Estimates, from a fitted model

Columns: ML-estimated Young's modulus E [GPa]; ML-estimated atomic volume [Å³ per atom]; ML-estimated energy of formation [eV atom⁻¹]; ML-estimated melting point T_m [K]
TiP₀.₁₂₉C₀.₇₃₁N₀.₁: 422 10.90 -1.1 3000
Si₂Os: 298 13.99 -0.39 1900
ZrGa₀.₂B₁.₇₇: 441 11.05 -1.0 3000
Ti₄ZnCu₃Te₁₂: 53 26.0 -0.59 1100
SrTiO₂.₈₈Cu₀.₁₂: 249 11.89 -3.4 2100
NaSrGdTe₃: 43.3 33.0 -1.6 1500
Al₀.₉₄Mg₀.₀₆: 82 17.32 -0.03 890
Ga₂HgO₄ (P1): 102 12.70 -1.7 1400
Nb₃Fe₂Au₈: 162 16.10 -0.09 1400
MnCCu2: 141 11.20 0.18 1200
Ti2V3Cl4N: 85 16.54 -1.4 1400
Hf₀.₀₆₆Ta₀.₀₄₄Ti₀.₆₅V₀.₂₄C: 454 10.31 -0.8 2900
Zr₄IrIn₃ (P6₃/mmc): 148 21.0 -0.60 1800
Fe2TiH2O5: 119 9.33 -1.9 1200
Ni₀.₂₃Au₀.₇₇: 106 15.49 0.03 1200
Ba₀.₉₂La₄Sb₉.₈₇Sn₂.₁₃: 76 30.5 -0.9 1400